As₂Te₂Se (space group R-3m), tin incorporated on the arsenic sublattice (Sn(As)) / an ML model of the study of a defect (r2SCAN+rVV10, against HSE06's band edges) (remark: further charges may be stable) / energy of formation of the defect with the Fermi energy at the gap centre, in the growth limit that favours it: 0.40 eV
BiSb2Te3 (space group P-3m1) / ML-GGA-PBEsol / shear modulus μ: 20.5 GPa